Machine-learning estimates, not calculations

monoclinic HfO2 [P21/c], substitutional Mo on the Hf site directly beside an extra Mn atom between lattice sites
functional: surrogate HSE06
remark: shallow levels aren't counted
distance of the +2/+1 level below the conduction band: 2.78 eV

4H-SiC, Al_Si substitutional defect adjacent to substitutional Cl on the C site
functional: ML-estimated HSE06
remark: shallow levels aren't counted
transition level below conduction band (0/-1): 0.2 eV